Surrogate-model predictions for known or invented materials.

[ML-r2SCAN+U] SrCuCo2F8 [Cmmm]: net magnetization = 0.001 Bohr magnetons per atom
[ML-r2SCAN] tetragonal Zr2HfMgN4 [I4/mmm, #139]: R(650 nm) = 71.8 %
[ML-r2SCAN with spin–orbit coupling] tetragonal YSI [P4/nmm, #129]: conduction-electron spin splitting = 0.0 meV
[ML-r2SCAN] MgPt [P4/mmm]: widest gap in the phonon density of states = 45 cm-1
[ML-r2SCAN+U] (100)-oriented triclinic MgCaAs2O7 surface [P-1, #2]: average surface stress (fxx + fyy)/2 (positive in tension) = 1.05 N/m
[ML-r2SCAN+rVV10 shifted to the HSE06 gap] tetragonal Au3K5O2 [P4_2/mnm, #136]: direct absorption edge (α = 1 μm⁻¹) = 2.27 eV
[ML-HSE06] Cu2CdSiSeS3 [Cm], Se vacancy (remark: further charges may be stable): (0/−1) charge transition level below the CBM = 0.13 eV
[ML-r2SCAN] TaZn2YO6 [R3]: maximum longitudinal g coefficient = 43 mV m/N